# Values estimated by a neural network for known or invented materials (not calculations)

When Ta₄Pb₂ZrN (space group P3̄m1) is calculated with ML-r2SCAN, the interband ε2 (1 eV) is 38.1.
When Y₆Pt₂Ga (space group Immm) is calculated with ML-r2SCAN, the interband ε2 (1 eV) is 36.0.